| Formula | Space group | System | Functional | Remark | Result |
|---|---|---|---|---|---|
| amorphous SiO2/HfO2 with an oxide layer of 50% Cs and 50% Mo | - | - | ML-r2SCAN | a learned potential made the glass; this method failed a lab check; the HfO2 is largely crystalline | threshold shift -1.286 V |
| (0001)-oriented Rh₂WRe₃ surface | R3̄m, No. 166 | - | ML-r2SCAN | - | surface energy 2.73 J/m2 |
| MgCrRhS4 | Imma | - | ML-r2SCAN+rVV10 | without LO-TO splitting | top optical phonon 399 cm-1 |
| BaTiO3/PbZr0.25Sn0.75O3 on KNbO3(001) | - | - | an ML model of a dielectric-dependent hybrid+SOC | this method failed a lab check | electron barrier from the first layer into the second 0.47 eV |
| LaGa₂N₃ | Amm2, No. 38 | - | ML-r2SCAN+rVV10 | - | energy of formation -0.92 eV/atom |
| Cs₃(NH₃)₄F₃ | I4̄3d, No. 220 | - | ML-r2SCAN | - | electronic permittivity 2.30 |
| SrSnO₃(001) (orthorhombic perovskite type) covered by Co(0001) | - | - | ML-r2SCAN+rVV10 with HSE06 band edges | - | electron barrier 0.19 eV |
| (114)-oriented Zr₂N₂S surface | P4̄m2, No. 115 | from the bulk band edges | ML-HSE06 | - | ionization energy 5.09 eV |
| LiAlWSiN₄ | C2/m, No. 12 | - | ML-HSE06 | - | estimated band gap 1.63 eV |
| SmCu2Si2 | I4/mmm | - | ML-r2SCAN | - | energy of formation -0.64 eV/atom |
| 2L-Ni₂BiTe₂ | - | - | ML-r2SCAN+rVV10 | this method failed a lab check | work of separation 0.443 J/m² |
| K₂Na₄RaSr₂O₆ | P3̄m1, No. 164 | - | ML-r2SCAN+rVV10 | - | energy of formation -1.94 eV/atom |
| amorphous Al38Si21Sr21Mg20 oxide | - | - | an ML model of a learned potential | - | density 3.16 g/cm³ |
| CuZn₄S₄F | P2₁3, No. 198 | - | ML-r2SCAN | - | hole mass 2.41 m_e |
| HfY/a-ZrO₂ interface, with 2 O/nm² at the interface | - | - | ML-r2SCAN | a learned potential made the glass | unrelaxed work of separation 4.63 J/m² |
| In₀.₈₃Sn₀.₁₂Ge₀.₀₅O₁.₅₈₅ glass | - | - | ML-r2SCAN+rVV10 | a learned potential made the glass | formation energy -1.78 eV/atom |
| NdRu2P2 | I4/mmm | (001) surface | ML-r2SCAN | - | work function 2.20 eV |
| bcc rhodium metal | - | Sc as a dilute alloying solute | ML-r2SCAN | - | heat of solution from its element -2.51 eV |
| Mg₂PbWO₆ | P2₁/c, No. 14 | - | ML-r2SCAN+U | - | mean electron mass 1.79 m_e |
| Mg₂VSe₆O₂₂ | R3̄, No. 148 | - | ML-r2SCAN+D4 | - | energy of formation -1.16 eV/atom |
| Hg₀.₀₆₂₅Zn₀.₉₃₇₅S₀.₁₈₇₅Se₀.₈₁₂₅/Al₀.₁₂₅Ga₀.₈₇₅As₀.₂₅P₀.₇₅ heterojunction grown on GaAs(110) | - | - | ML-HSE06+SOC | this method failed a lab check | hole barrier from the first layer into the second -0.64 eV |
| Hf₀.₃₃Pb₀.₃₁Ga₀.₂₈Ta₀.₀₈O₁.₅₉ glass | - | - | ML-r2SCAN+rVV10 | a learned potential made the glass | Young's modulus 70 GPa |
| nickel in tantalum at 450 K | - | - | ML-r2SCAN | - | free energy of segregation to grain boundaries -1.29 eV |
| (010)-oriented tantalum dinitride surface | Pcca, No. 54 | - | ML-r2SCAN | - | surface energy 1.12 J/m2 |
| YAs on CdS(0001) | - | - | ML-r2SCAN | - | interface energy -0.93 J/m² |
| TiCo₂Al₃ | P4/mmm, No. 123 | - | ML-r2SCAN | - | estimated band gap 0.00 eV |
| PbHf₀.₇₅Ti₀.₂₅O₃/BaSnO₃ heterojunction grown on PbHf₀.₇₅Ti₀.₂₅O₃(001) | - | - | an ML model of a dielectric-dependent hybrid+SOC | this method failed a lab check | hole barrier from the first layer into the second 1.42 eV |
| Si₀.₅₃Al₀.₄₃Ta₀.₀₄O₁.₈₀₅ glass | - | - | ML-r2SCAN | a learned potential made the glass | formation energy -2.98 eV/atom |
| AgScGeS₃ | Pnma, No. 62 | - | ML-r2SCAN+rVV10 | - | estimated band gap 1.20 eV |
| crystalline Ta₃HfN₄/a-Al₂O₃ interface | - | - | ML-r2SCAN | a learned potential made the glass; this method failed a lab check | effective work function 4.72 eV |
| K₂O(111)/rhombohedral BaTiO₃(112̄0) interface | - | - | ML-r2SCAN+rVV10 | this method failed a lab check | work of separation 0.41 J/m² |
| Sr₃CaAg | Cm, No. 8 | - | ML-r2SCAN | - | bulk modulus 16.0 GPa |